README: all listed values are machine-learned estimates of what the stated method would give and should not be cited as calculations or measurements. Some random noise has been added.

The ML-estimated hybrid DFT (HSE06) value of the sequential binding energy (energy with which the preformed neutral cluster holds one further neutral interstitial) for the hydrogen interstitial added to a vacancy decorated with three Si on adjacent substitutional sites in diamond-cubic Ge (Fd-3m) is 1.7 eV.
Going by ML-estimated hybrid DFT (HSE06), the E_bind for neutral defects (positive = bound) for the Cu_{i}–Ru_{i} complex in Ge should be 0.9 eV.
Turning to diamond cubic Si (Fd-3m) containing the O_i defect attached to a vacancy decorated with three C on adjacent substitutional sites, the ML-estimated hybrid DFT (HSE06) interstitial binding energy (relative to the existing neutral cluster and a distant neutral interstitial, positive if bound) amounts to about 1.63 eV.
Q: What is the ML-estimated hybrid DFT (HSE06) sequential binding energy (energy with which the preformed neutral cluster holds one further neutral interstitial) for titanium at an interstitial site held at a monovacancy with two Si substituted in its first shell in diamond-cubic Ge (Fd-3m)? A: about 3.0 eV.
The ML-estimated hybrid DFT (HSE06) complex binding energy (neutral defects, positive means attraction) for the Y_{Ge}–Zn_{Ge} center in zinc blende SiGe (No. 216, modeled as an ordered alloy) is about 1.1 eV.
Modelling the complex formed when an extra scandium atom between lattice sites joins a vacancy with four B on neighbouring lattice sites in diamond cubic silicon (remark: all defects neutral) with ML-estimated hybrid DFT (HSE06), one finds that the interstitial trapping energy is 4.06 eV.
Checked the ML-estimated hybrid DFT (HSE06) E_bind for neutral defects (positive = bound) for a Te(Si)-Na(i) pair in diamond cubic silicon and got 0.2 eV.
When the BV cluster in elemental silicon after capturing an interstitial boron atom is treated with ML-estimated hybrid DFT (HSE06), the neutral-interstitial binding energy is 6.86 eV.
For a defect pair of copper at the silicon position and nitrogen at the silicon position in zinc-blende Si0.5Ge0.5 (F-43m, No. 216, ordered mixed crystal), the binding energy (positive if they attract) (between neutral defects) expected from ML-estimated hybrid DFT (HSE06) is 1.1 eV.
For interstitial chromium bound to a single SeV defect in diamond cubic Si (Fd-3m), the interstitial trapping energy (energy before capture minus energy after, neutral charge states throughout) at the ML-estimated hybrid DFT (HSE06) level of theory is 2.8 eV.
